## Ni3Ru on amorphous Al2O3
ML-r²SCAN results
remark: a learned potential made the glass; this method failed a lab check
effective work function of the metal on the dielectric: 4.44 eV

## GaSn on amorphous HfO2
ML-r²SCAN results
remark: a learned potential made the glass; this method failed a lab check
effective work function of the metal on the dielectric: 4.13 eV

## crystalline Zr on top of a-HfSiO4
ML-r²SCAN results
remark: a learned potential made the glass; this method failed a lab check
effective work function of the metal on the dielectric: 3.91 eV

## SbSi3 on top of a-HfO2
ML-r²SCAN results
remark: a learned potential made the glass; this method failed a lab check
effective work function of the metal on the dielectric: 3.80 eV

## Nb3Ga on amorphous SiO2
ML-r²SCAN results
remark: a learned potential made the glass; this method failed a lab check
effective work function of the metal on the dielectric: 4.11 eV

## crystalline NiZn on top of a-HfSiO4
ML-r²SCAN results
remark: a learned potential made the glass; this method failed a lab check
effective work function of the metal on the dielectric: 4.52 eV

## BeIn on top of a-Al2O3
ML-r²SCAN results
remark: a learned potential made the glass; this method failed a lab check
effective work function of the metal on the dielectric: 3.78 eV

## SbRu on top of a-Al2O3
ML-r²SCAN results
remark: a learned potential made the glass; this method failed a lab check
effective work function of the metal on the dielectric: 4.64 eV

## crystalline NbAlN2 on top of a-HfO2
ML-r²SCAN results
remark: a learned potential made the glass; this method failed a lab check
effective work function of the metal on the dielectric: 3.92 eV

## crystalline W3AlN4 on amorphous HfO2
ML-r²SCAN results
remark: a learned potential made the glass; this method failed a lab check
effective work function of the metal on the dielectric: 4.20 eV

## Sb3Cr on amorphous HfSiO4
ML-r²SCAN results
remark: a learned potential made the glass; this method failed a lab check
effective work function of the metal on the dielectric: 4.65 eV

## Sn3Ba on top of a-HfSiO4, with 2 O/nm² at the interface
ML-r²SCAN results
remark: a learned potential made the glass; this method failed a lab check
effective work function of the metal on the dielectric: 4.07 eV